Estimates only: a machine-learned model predicted what each named method would give, and no value below is a calculation or measurement. Some random noise has been added.

Our ML-predicted r2SCAN estimate of the relaxed separation energy per unit area for the interface between Fe(110) and La-ended X1 oxyorthosilicate-type La2SiO5(010) containing 6.5 atoms/nm² of O (remark: not checked against measurements) is 1.1 J/m2.
When a single Pt interstitial in the interfacial region of TiSi/Ge(110) (remark: an idealized interface) is treated with ML-predicted r2SCAN, the dopant segregation energy (positive if the dopant prefers the semiconductor interior to every interface site) is -2.0 eV.
Within ML-predicted r2SCAN, the bulk-to-interface transfer energy (dopant energy at the best interface site minus that in the semiconductor) for the Li interstitial at the interface between HfGe and Si(110) (remark: an idealized interface) comes to about -0.7 eV.
In this work, the pair stabilization energy (energy saved by combining two neutral defects into a neutral complex) for the 1NN complex of interstitial Ru with an interstitial Pt atom in SiGe (F-43m) at the ML-predicted HSE06 level is about 1.0 eV.
For reference, the ML-predicted r2SCAN+rVV10 relaxed interfacial work of separation for Pd(111)/Y2SiO5(001) (X2 oxyorthosilicate structure) with 4.1 Mn atoms per square nanometre between film and substrate (remark: this method failed a lab check: a work of adhesion's change between two substrates) is about 2.2 J/m².
The ML-predicted HSE06 prediction for the neutral binding energy (referenced to the two isolated neutral defects, positive if pairing is favoured) of a single Ta interstitial adjacent to Zn at an interstitial site in SiGe (F-43m) is 0.8 eV.
With the ML-predicted r2SCAN functional, the work of separation after relaxation for the Cu(001)/V-ended V2AlC(0001) (211 MAX structure) junction incorporating Cl at a dose of 6.0e14 cm^-2 (remark: not checked against measurements) works out to 0.2 J/m².
Applied to B on the Ti sublattice as a nearest neighbour of a single Ta atom replacing Ti in TiO2 (P42/mnm) (remark: all defects neutral), ML-predicted HSE06 gives the pair binding energy as about 2.8 eV.
The pair stabilization energy (energy saved by combining two neutral defects into a neutral complex) for the nearest-neighbour configuration of the Sb-on-Ge substitution and the N_i defect in germanium, according to ML-predicted HSE06, is about 0.6 eV.
Entry for one Cl atom in an interstitial position where TiAl3 meets Ge(111) (remark: an idealized interface): ML-predicted r2SCAN segregation energy (best interface site versus semiconductor bulk, negative values favour pile-up) = -2.10 eV.
With exchange and correlation described by ML-predicted HSE06, the pair dissociation energy (energy needed to split the neutral pair into isolated neutral defects) for a defect pair in CdTe with an extra Co atom between lattice sites next to Ru substituting for Cd is about 1.35 eV.
What does ML-predicted HSE06 give for the binding energy of the nearest-neighbour pair of P occupying one Ga site and Cr at a site normally held by Ga in GaAs (remark: all defects neutral)? about 1.0 eV.
Evaluating the pairwise binding energy for an interstitial Ni atom and Cl at a site normally held by As in adjacent positions in the zinc-blende GaAs lattice (remark: all defects neutral) with ML-predicted HSE06 gives 0.6 eV.
For a system consisting of the defect in Ge (Fd-3m) made by adding the Mo_i defect to a complex of one vacancy and one N on adjoining lattice sites (remark: all defects neutral), the ML-predicted HSE06 binding energy of the added interstitial is 4.27 eV.
We report the ML-predicted r2SCAN dopant segregation energy for a single Na interstitial placed at the HfGe-on-SiGe(001) interface (remark: an idealized interface) as -1.4 eV.
Our ML-predicted HSE06 estimate of the defect-pair binding energy for one Fe atom in an interstitial position in the first coordination shell of the Cr_Ge substitutional defect in SiGe (F-43m) (remark: all defects neutral) is 2.05 eV.
When the Nb_i defect at the interface of Si(110) with an overlayer of ScGa3 (remark: an idealized interface) is treated with ML-predicted r2SCAN, the bulk-to-interface segregation energy is -2.1 eV.
